Calculated results with some random noise added

monoclinic HfO2 (space group P21/c), In-on-Hf substitution next to a single Lu atom replacing Hf; approximate HSE06 (remark: the host may rearrange around In_Hf–Lu_Hf(0)); binding energy of the neutral pair: 1.37 eV
wurtzite GaN (space group P63mc), single H interstitial with one Mg atom in place of a host Ga atom as its nearest neighbour; approximate HSE06; binding energy (positive if they attract) (Fermi level at the valence band's top): 0.73 eV
4H-SiC (space group P63mc), Cl_C-Ga_Si pair; approximate HSE06; association energy for Cl_C(-1) + Ga_Si(-1) → Cl_C–Ga_Si(-2): 0.89 eV
alpha-Al2O3, nearest-neighbor pair of an extra, interstitial O atom and F replacing an O atom; approximate HSE06 (remark: F_O–O_i(-1) has rearranged away from the named sites); binding energy of the -1 complex: 3.42 eV